Machine-learning estimates, not calculations

With surrogate HSE06, we obtain for a lithium atom at an interstitial site beside a germanium vacancy in zinc-blende SiGe in F-43m (an ordered alloy) an association energy for v_Ge(0) + Li_i(+1) → v_Ge–Li_i(+1) of 0.61 eV.

Calculations on a complex of a Ga_Hf substitution and Ti replacing a Zr atom in HfZrO4 in Pc (an ordered alloy) with ML-estimated HSE06 yield a defect-pair binding energy for Ga_Hf(+1) + Ti_Zr(0) → Ga_Hf–Ti_Zr(+1) of 0.32 eV.

Calculations on Ag on the Ga sublattice paired with Li occupying one Ga site at nearest-neighbour distance in wurtzite GaN in P63mc with surrogate HSE06 yield a binding energy of the pair in charge state -1 of 0.76 eV.

Calculations on the Li-on-Ge substitution and Li at a site normally held by Ge on neighbouring sites in germanium with ML-predicted HSE06 yield a fixed-charge binding energy (q = -1) of 1.54 eV.

With ML-HSE06, we obtain for the Sr_Al-Zr_Al complex in 2H-AlN a pair binding energy for a Fermi level at mid-gap of 0.65 eV.

With surrogate HSE06, we obtain for Sc at a site normally held by Hf directly beside a single Cr interstitial in polar orthorhombic HfO2 a complex binding energy for total charge -2 of 0.08 eV.

Calculations on an extra Li atom between lattice sites next to the Cl-on-O substitution in wurtzite ZnO with ML-predicted HSE06 yield a binding energy (positive if they attract) (Fermi level at the valence band's top) of -0.43 eV.

With surrogate HSE06, we obtain for the nearest-neighbour pair of the O_C substitutional defect and a single Cl atom replacing C in diamond a E_B (neutral) of 6.05 eV.

Calculations on a nearest-neighbor pair of a Mn atom at an interstitial site and As at a Ga site in zinc-blende GaAs with estimated HSE06 yield a stabilization energy of the pair in As_Ga(+1) + Mn_i(0) → As_Ga–Mn_i(+1) of 0.91 eV.

With ML-estimated HSE06, we obtain for P occupying one Se site immediately neighbouring a single In atom replacing W in 2H-WSe2 a binding energy for E_F pinned at the conduction band's bottom of -0.95 eV.

Calculations on a V_Si vacancy beside nitrogen replacing an oxygen atom in orthorhombic Si2N2O with surrogate HSE06 yield a binding energy, neutral complex from neutral partners of 2.26 eV.

With estimated HSE06, we obtain for Be on Mo's site next to Hf on Mo's site in bulk 2H-MoS2 an energy gain upon Be_Mo(0) + Hf_Mo(-1) → Be_Mo–Hf_Mo(-1) of 1.05 eV.

With ML-HSE06, we obtain for a complex of F on the Sb site and Zr replacing a Ga atom in zinc-blende GaSb a binding energy when E_F lies at mid-gap of 0.79 eV.

Calculations on a Ni_i interstitial beside an extra, interstitial H atom in θ-Al2O3 in C2/m with ML-HSE06 yield a binding energy associated with H_i(-1) + Ni_i(+1) → H_i–Ni_i(0) of 1.3 eV.

With ML-estimated HSE06, we obtain for Ag on Si's site next to Sb on Si's site in diamond cubic Si a binding energy evaluated at the valence band's top of 0.16 eV.

With ML-estimated HSE06, we obtain for Ga on the Si site next to K at a C site in 4H-SiC in P63mc a binding energy (Fermi level at the valence band's top) of 1.8 eV.

With estimated HSE06, we obtain for a complex of an extra, interstitial carbon atom and an extra, interstitial copper atom in α-quartz SiO2 a pair binding energy at total charge +2 of -0.74 eV.

With estimated HSE06, we obtain for a W atom occupying an Y site paired with an O atom at an interstitial site in cubic Y2O3 a neutral complex dissociation energy of 4.91 eV.

With surrogate HSE06, we obtain for Li on the Ge site paired with Se at an O site in α-quartz GeO2 in P3121 a binding energy (positive if they attract) (Li_Ge(-2) + Se_O(0) → Li_Ge–Se_O(-2)) of 2.1 eV.

Calculations on Ga on Zr's site next to interstitial Na in monoclinic ZrO2 with ML-estimated HSE06 yield a binding energy of the pair in charge state +2 of 0.47 eV.

Calculations on a complex of a tungsten atom occupying a titanium site and substitutional zinc on the titanium sublattice in anatase TiO2 with ML-estimated HSE06 yield a charge-neutral pair binding energy of 5.06 eV.

Calculations on Si in place of one Zn atom paired with a Mn_i interstitial in zinc-blende ZnS with ML-HSE06 yield a binding energy for all-neutral constituents of 1.02 eV.

Calculations on F on P's site next to Se on P's site in zinc-blende GaP in F-43m with ML-estimated HSE06 yield a binding energy (positive if they attract) (F_P(0) + Se_P(+1) → F_P–Se_P(+1)) of 0.53 eV.

With ML-HSE06, we obtain for a nearest-neighbor pair of sulfur substituting for nitrogen and a calcium atom occupying a boron site in BN in F-43m a binding energy of the neutral pair of 5.37 eV.

With ML-predicted HSE06, we obtain for Sr on the Ca sublattice as a nearest neighbour of Cr at an interstitial site in CaF2 in Fm-3m a binding energy of the pair in charge state +1 of 0.12 eV.

With ML-predicted HSE06, we obtain for Si occupying one In site paired with one Be atom in an interstitial position at nearest-neighbour distance in crystalline InGaZnO4, with Ga and Zn ordered in rows a charge-conserving binding energy for Si_In(+1) + Be_i(+2) → Si_In–Be_i(+3) of -0.12 eV.

Calculations on the H_i defect and the Cr interstitial side by side in 2H-WS2 in P63/mmc with ML-HSE06 yield a binding energy of the complex formed via Cr_i(+1) + H_i(-1) → Cr_i–H_i(0) of 1.49 eV.

With surrogate HSE06, we obtain for a complex of Na at a site normally held by Sn and one Sn atom in an interstitial position at nearest-neighbour separation in α-SnO a binding energy (positive if they attract) (between neutral defects) of 1.57 eV.

With estimated HSE06, we obtain for one Zr atom in place of a host Si atom as a nearest neighbour of one Ga atom in place of a host Si atom in beta-Si3N4 in P63/m a complex binding energy for total charge -2 of -0.6 eV.

With ML-predicted HSE06, we obtain for the F_O substitutional defect directly beside Ga on the Si sublattice in hafnon (HfSiO4) a complex binding energy with E_F at the conduction band's bottom of 0.31 eV.

Calculations on the 1NN complex of an extra Be atom between lattice sites with N at a site normally held by O in beta-Ga2O3 in C2/m with surrogate HSE06 yield a pair binding energy at total charge +3 of -0.57 eV.